These calculated values have been blurred a little, so none is exact.

According to approximate HSE06, the complex binding energy (Fermi level in the middle of the gap, energy released on pairing) for Cl_O-Zn_Ga in monoclinic Ga2O3 equals 0.59 eV.
[approximate r²SCAN] The vacancy formation energy (VFE) for migration of the Cu_Ti–Vac_Ti pair in hcp Ti (P63/mmc) is about 2.31 eV.
The approximate r2SCAN+rVV10 with HSE06 band edges value of the VBM of Gd2Sn2O7 relative to MgTe2 for the Fd-3m Gd2Sn2O7(110)/Pa-3 MgTe2(110) heterojunction (remark: 4f levels left out) is -2.6 eV.
The ε(+/0) − Ev that approximate r²SCAN assigns to Sb_Ge-Vac_O in argutite (GeO2) (remark: at or just beyond a band edge in HSE06) is about 2.8 eV.
Our approximate r2SCAN+rVV10 estimate of the interface separation energy for the IrO2(101)/Au(001) interface is 1.50 J/m².
